Machine-learning estimates, not calculations

Compound & Symmetry & System & Theory & Remark & Result \\
\hline
4H-SiC & P6$_{3}$mc & Mn-Be pair (Mn$_\text{i}$–Be$_\text{Si}$) & estimated HSE & - & binding energy for Fermi energy at the valence band edge (positive if bound) 2.96 eV \\
monoclinic ZrO2 & P21/c & Ti on Zr's site next to interstitial Be & ML-estimated HSE & - & binding energy for Ti$_\text{Zr}^{-}$ + Be$_\text{i}^{+}$ -> (Ti$_\text{Zr}$-Be$_\text{i}$)$^{0}$ (positive if bound) 1.16 eV \\
AlN & - & Ti-Mn pair (Ti$_\text{Al}$–Mn$_\text{Al}$) & ML-predicted HSE & shallow levels aren't counted & ε(2+/+) − E$_{v}$ 0.74 eV \\
zinc-blende BN & - & Fe-C pair (Fe$_\text{B}$–C$_\text{B}$) & surrogate HSE & - & binding energy for C$_\text{B}^{+}$ + Fe$_\text{B}^{0}$ -> (C$_\text{B}$-Fe$_\text{B}$)$^{+}$ (positive if bound) 0.3 eV \\
m-HfO$_{2}$ & - & Li-La pair (Li$_\text{Hf}$–La$_\text{Hf}$) & ML-estimated HSE & - & binding energy for La$_\text{Hf}^{-}$ + Li$_\text{Hf}^{0}$ -> (La$_\text{Hf}$-Li$_\text{Hf}$)$^{-}$ (positive if bound) 1.16 eV \\
ZnO & - & F-Al pair (F$_\text{i}$–Al$_\text{Zn}$) & ML-predicted HSE & - & binding energy for Al$_\text{Zn}^{+}$ + F$_\text{i}^{0}$ -> (Al$_\text{Zn}$-F$_\text{i}$)$^{+}$ (positive if bound) 0.23 eV \\
ordered Hf$_{0.5}$Zr$_{0.5}$O$_{2}$ & Pc & W-Al pair (W$_\text{Hf}$–Al$_\text{Zr}$), an ordered alloy & ML-predicted HSE & - & binding energy for Al$_\text{Zr}^{-}$ + W$_\text{Hf}^{4-}$ -> (Al$_\text{Zr}$-W$_\text{Hf}$)$^{5-}$ (positive if bound) -0.22 eV \\
β-Ga2O3 & C2/m & Ca on Ga's site next to interstitial Cl & surrogate HSE & shallow levels aren't counted & ε(0/−) − E$_{v}$ 3.15 eV \\
ordered zinc-blende Si$_{0.5}$Ge$_{0.5}$ & - & migration of the Zn interstitial, singly positive & estimated r²SCAN & - & migration barrier 0.47 eV \\
wurtzite GaN & P63mc & Ge on Ga's site next to Sr on Ga's site & ML-predicted HSE & shallow levels aren't counted & ε(+/0) − E$_{v}$ 0.36 eV \\
zinc-blende GaAs & F-43m & Ca on Ga's site next to a vacancy of As & ML-predicted HSE & - & binding energy for neutral defects (positive if bound) 2.15 eV \\
Ge & - & Te-Be pair (Te$_\text{Ge}$–Be$_\text{Ge}$) & surrogate HSE & - & binding energy for neutral defects (positive if bound) 2.85 eV \\